Surrogate-model predictions

monoclinic ZrO2 (P21/c), O interstitial and the Sr-on-Zr substitution side by side
functional: ML-HSE06
remark: shallow levels aren't counted
transition level below conduction band (0/-2): 3.49 eV